# Properties predicted by machine learning for materials that may not exist (not calculations)

At the ML-r²SCAN level, MgCrSeO6 in P42nm (at 300 K) shows an isotopically pure lattice thermal conductivity of 17.4 W/m-K.
According to ML-r²SCANh, RaCdGa4O8 in P-31m (remark: without LO-TO splitting) has an ω_max(Γ) of 816 cm-1.
At the ML-r²SCAN level, SrBi2Ta2O9 in Cmc21 (temperature: 300) shows a directionally averaged lattice thermal conductivity κl at 300 K for a monoisotopic composition (Peierls–Boltzmann equation, r2SCAN) of 1.57 W/m-K.
According to ML-r²SCAN+rVV10, lanthanum(III) telluride in I-42d has an elastic shear modulus of 27.5 GPa.
At the ML-r²SCAN+rVV10 level, the (0 0 1) face of Hg2V3 in Cmcm shows a surface energy γ of 0.88 J m-2.
At the ML-r²SCAN level, the interface between LaSi2 and β-Ga2O3(100) shows an interface energy E_int of -2.99 J m-2.
At the ML-r²SCAN level, the (1 0 0) face of CoCeB4 in Cmmm shows a surface energy γ of 2.38 J m-2.
According to ML-HSE06 + spin-orbit coupling, Hg0.5Zn0.5Te/In0.25Al0.75Sb on Al0.0625Ga0.9375Sb(001) (remark: this method failed a lab check) has a valence band step from the second layer to the first layer of -0.08 eV.
At the ML-r²SCAN level, MoHoO4F in P2_1/c (remark: 4f levels left out) shows a predicted VBM–CBM gap of 4.16 eV.
According to ML-HSE, a Sb vacancy defect in SbScSe3 in R3m (remark: further charges may be stable) has a (0/-) charge transition level above the VBM of 0.00 eV.
At the ML-HSE level, the (1 0 1) face of BaCu2SiTe4 in I-42m (from the bulk band edges) shows a VBM depth below vacuum of 4.07 eV.
At the ML-r²SCAN+rVV10 level, CuZn(110)/CaMoO4(112) (scheelite structure) (remark: this method failed a lab check) shows an ideal work of separation (W_sep) of 0.58 J m-2.
At the ML-r²SCAN+rVV10 level, the (1 1 -2) face of BaTeO5 in C2/c shows a VBM depth below vacuum of 6.49 eV.
At the ML model of the study of adsorption in HSE06+D4 (starting from r²SCAN's structures) level, the (001) surface of NaCa2Se in P4/nmm shows an energy of adsorption of OH from the D4-corrected HSE06 hybrid functional of -1.86 eV.
According to ML-r²SCAN, TiMo3B8 in Imm2 has a predicted VBM–CBM gap of 0.00 eV.
According to ML-r²SCAN, Co3YLa2Ge2B in P6/mmm has a ρ(300 K) of 82 micro-ohm cm.